La3Ga5Sn2Rh (P31m) by ML-r²SCAN (remark: without LO-TO splitting) -> highest zone-center phonon frequency 214 cm-1
InP/ZnTe on ZnSe0.25Te0.75(001) by ML-HSE06 + spin-orbit coupling (remark: this method failed a lab check) -> hole barrier from the first layer into the second -0.38 eV
monoclinic C7H3BaNO4 (C2/c, No. 15) by ML-r²SCAN+rVV10 -> mean electron effective mass 5.5 m_e
1L-MoSSe (S side down)/NbSe<sub>2</sub> by ML-r²SCAN+rVV10 -> unrelaxed work of separation 0.31 J/m²
Ba<sub>2</sub>Ta<sub>4</sub>CdAgO<sub>11</sub> (Imm2, no. 44) by ML-r²SCAN -> estimated band gap 0.00 eV
Tb2Hf2O5S2 (I4/mmm), V on Hf's site, in the growth that favours it most by ML-r²SCAN with HSE06 band edges (remark: further charges may be stable) -> formation energy with Fermi level in mid gap 1.36 eV
AuFe<sub>4</sub>Ga<sub>8</sub> (I4/mmm, no. 139) by ML-r²SCAN -> plasma frequency 3.65 eV
TiGe2 on CdS(0001) by ML-r²SCAN -> interface energy 0.18 J/m²
melilite-type Ba<sub>2</sub>ZnGe<sub>2</sub>O<sub>7</sub> by ML-r²SCAN -> electronic permittivity 3.14
GeAs (C2/c), Yb on Ge's site by an ML model of the study of a defect (r²SCAN+rVV10, against HSE06's band edges) (remark: further charges may be stable) -> defect's formation energy in mid-gap, under the growth that favours it 2.37 eV
Rh(Ni) alloy at 600 K by ML-r²SCAN -> free energy of segregation to grain boundaries -0.20 eV
Cs<sub>2</sub>CdS<sub>2</sub>(010) (Ibam, no. 72) by ML-r²SCAN+rVV10 -> ionization energy 3.57 eV